Calculated results with some random noise added

With approximate DFT (r2SCAN), we obtain for Mg migration by the interstitial mechanism in Al2O3 (C2/m) (θ-phase, charge +2) an energy barrier for migration along [0 1 0] of 0.92 eV.
Calculations on vacancy-assisted diffusion of substitutional Ge on Si sites in 3C-carborundum (q=-1, unpaired electrons: 3) with approximate DFT (r2SCAN) (remark: If the spin changes on the way, to 1 unpaired electrons, the barrier in r2SCAN could be as low as 3.52 eV; If the spin changes on the way, to 1 unpaired electrons, the barrier in HSE06 could be as low as 3.47 eV) yield a three-dimensional migration energy of 3.8 eV.